Properties predicted by machine learning for possibly hypothetical materials.

We ran ML-r²SCAN on Sr2La3Rh2 (C2/m) and found that its ΔH_f is -0.41 eV per atom. We ran ML-r²SCAN on SmBi2O4Cl (#123) and found that its m_e* is 0.29 m_e. We ran ML-r2SCAN+rVV10 with HSE06 band edges on monolayer Sb2Te3 on Bi(01-12) (remark: this method failed a lab check) and found that its Φ_Bn is -0.15 eV. When the (210) surface plane of Ru-Al compound RuAl4 (#62) is calculated with an ML model of the study of adsorption in HSE06 (starting from r2SCAN's structures), the ΔE_Cl* (HSE06) is -1.79 eV. We ran ML-HSE on tin tantalum chloride (SnTaCl7) (#11) and found that its ε_∞ is 3.91. We ran ML-RPBE on the (10-2) surface plane of iron cobalt silicide (FeCo6Si3) (#11) and found that its RPBE adsorption energy of N is -0.34 eV. We ran ML-HSE on amorphous germanium-silicon-selenium (15 at.% Ge, 9 at.% Si and 76 at.% Se) (remark: a learned potential made the glass) and found that its estimated electronic gap not counting tail states is 2.46 eV. We ran ML-r2SCAN+rVV10 on amorphous Ti29.1Mg6.4O64.5 (remark: a learned potential made the glass) and found that its tensile modulus is 124 GPa.